hexagonal AuSn(101̄1) on top of CaFe2O4-type SrIn₂O₄(100) was studied in ML-r²SCAN+rVV10 with HSE06 band edges (remark: this method failed a lab check), where its electron barrier equals 0.59 eV.